Rough figures, taken from calculations and perturbed at random.

Based on approximate HSE06+SOC, the hole barrier from the first layer into the second for the Ga0.8125Al0.1875P/Mg0.125Zn0.875S interface grown on Al0.1875Ga0.8125P(110) is estimated at 1.33 eV.
Turning to vacancy-assisted diffusion of substitutional tellurium on silicon sites in 4H-carborundum (P63mc, 2- charge state), the approximate HSE06 top of the highest hop in which the guest moves amounts to about 2.78 eV.
In the approximate r2SCAN+rVV10 with HSE06 band edges description of Fm-3m GeTe(100) on P-4m2 AlInP2(100) [zincblende (110)], the valence offset (film less substrate) is about 0.3 eV.
The approximate HSE06 functional places the transition level above valence band (+4/+2) for the C_O–Ca_Hf center in m-hafnium(IV) oxide (remark: the host may rearrange around C_O–Ca_Hf(+4)) at about 3.4 eV.
Turning to Sb in place of As at the interface of AlAs on GaAs(001) (1.56×10¹⁴ per cm²), the approximate HSE06 shift of the band offsets (AlAs less GaAs) amounts to 0.0 eV.
[approximate HSE06] The metastable transition level below conduction band (+1/0) for the Mg_Ti–H_i center in anatase titanium(IV) oxide (I41/amd) (remark: the host may rearrange around Mg_Ti–H_i(+1)) is 2.75 eV.
